Calculated results with some random noise added

Q: What does approximate HSE06 give for a nearest-neighbor pair of a W atom occupying a Hf site and Ba at a Hf site in m-HfO2?
A: The fixed-charge binding energy (q = +1) is 0.96 eV.